Machine-learning estimates for known or invented materials (not calculations):

InV2Ir4 in C2 by ML-DFT-HSE06 → predicted Eg 0.00 eV
BaLiS3Y in #63 by ML-DFT-HSE06 → predicted Eg 2.78 eV
Fe3Ag in Pm-3m by ML-DFT-HSE06 → predicted Eg 0.00 eV
BiLu2O2 in #139 by ML-DFT-HSE06 → predicted Eg 0.00 eV
BiCl6NaTl2 in #146 by ML-DFT-HSE06 → predicted Eg 4.43 eV
HfInPSe6 in #144 by ML-DFT-HSE06 → predicted Eg 1.50 eV
AgCl2F4Ir in #12 by ML-DFT-HSE06 → predicted Eg 0.37 eV
AlFTe in #58 by ML-DFT-HSE06 → predicted Eg 3.23 eV
FLiNb2O6Yb in #119 by ML-DFT-HSE06 → predicted Eg 0.10 eV
C19H15NO3S in P-1 by ML-DFT-HSE06 → predicted Eg 3.47 eV
C8H13NO3S in #4 by ML-DFT-HSE06 → predicted Eg 5.81 eV
AcBeGeH in #156 by ML-DFT-HSE06 → predicted Eg 0.90 eV
Na9H18Ru2Rh in Pm by ML-DFT-HSE06 → predicted Eg 2.48 eV
Si3Sn2GeAs6 in P-1 by ML-HSE06+D3 → predicted Eg 0.71 eV
BaSrCu2O4 in Cmcm by ML-DFT-HSE06 → predicted Eg 2.48 eV
CdO8P2Pd in #12 by ML-DFT-HSE06 → predicted Eg 2.58 eV
Ga5InMn4S12 in #1 by ML-DFT-HSE06 → predicted Eg 2.45 eV
BiHf8O32Zr7 in #1 by ML-DFT-HSE06 → predicted Eg 2.06 eV
Li2O5PbTi2 in #25 by ML-DFT-HSE06 → predicted Eg 0.15 eV
CuLa2PtSn4 in #38 by ML-DFT-HSE06 → predicted Eg 0.00 eV
SrNp3Tl6Ge3S14 in P-1 by ML-DFT-HSE06 → predicted Eg 1.53 eV
LiGeSe2 in P21/c by ML-DFT-HSE06 → predicted Eg 2.06 eV
Cd2F9H6N3Sr4 in #31 by ML-HSEsol → predicted Eg 4.38 eV
Ca6LiO12 in #10 by ML-DFT-HSE06 → predicted Eg 3.05 eV